Surrogate-model predictions

Formula, Space group, Case, Method, Result
monoclinic HfO2, P21/c, nearest-neighbor pair of interstitial nitrogen and barium replacing a hafnium atom, surrogate HSE06, binding energy associated with Ba_Hf(0) + N_i(+3) → Ba_Hf–N_i(+3) 1.14 eV
theta-Al2O3, C2/m, V_O-Ni_i complex, ML-estimated HSE06, pair binding energy (v_O(0) + Ni_i(+1) → v_O–Ni_i(+1)) 1.14 eV
3C-SiC, -, Cl_C-O_C pair, ML-HSE06, association energy for Cl_C(+1) + O_C(+2) → Cl_C–O_C(+3) 0.15 eV
HfZrO4, Pc, "nearest-neighbour configuration of a vacancy on the Zr sublattice and the Lu_Zr substitutional defect, an ordered alloy", ML-estimated HSE06, E_B (neutral) 0.82 eV
h-BN, P63/mmc, "Sn on B's site next to interstitial vanadium (V, which isn't a vacancy)", surrogate HSE06, binding energy (positive if they attract) (Sn_B(+1) + vanadium_i(+2) → Sn_B–vanadium_i(+3)) -1.22 eV
wurtzite AlN, -, Ni on the Al sublattice as a nearest neighbour of Ga at a site normally held by Al, estimated HSE06, "energy lowering upon pairing, Ga_Al(0) + Ni_Al(+1) → Ga_Al–Ni_Al(+1) -0.04 eV"
wurtzite GaN, P63mc, Mg on Ga's site next to W on Ga's site, ML-estimated HSE06, binding energy of the 0 complex 0.56 eV
zinc-blende ZnSe, -, F on Se's site next to Lu on Zn's site, ML-estimated HSE06, binding energy (positive if they attract) (F_Se(+1) + Lu_Zn(+1) → F_Se–Lu_Zn(+2)) -0.01 eV